Estimates, from a fitted model

# ML-estimated shear modulus [gigapascals]
Zr$_3$C$_2$Si | 123
Mg$_2$Ge$_3$Mo$_2$ | 68
Hf$_{0.15}$Zr$_{0.85}$FeMo | 58
Mg$_6$Y$_2$Ce | 23.7
Sr$_{0.8}$Zn$_{0.2}$RuO$_3$ | 56
TlZr | 51
Y1.16La0.84Ni7 | 54
Ca$_{0.98}$Mn$_{0.02}$O$_2$H$_2$ | 20.9
Cd0.13In0.94Te0.06As0.87 | 25.1
Al2Fe2Bi2WO12 | 49.7
Cu$_2$AlLi | 43.6
OsCuTmS$_3$ | 39.1
MnTaGe | 92
SrTeMoO6 | 26.9
SFe$_2$ | 52
As5.6Sb2.4S8.1 | 10.5
Bi$_2$MnO$_4$ (P4/ncc, #130) | 26.2
Ta$_{0.08}$Ga$_{0.88}$Si$_{0.1216}$Ni$_{2.9184}$ (Pm-3m, #221) | 78
Cu$_5$CdP | 40.3
Ta$_2$Zr | 34.1
Zr3C2Ge | 116
NiRh$_3$ | 121
Ag6Sn5 (C2/c) | 19.5
Nb$_9$B$_{11}$ | 209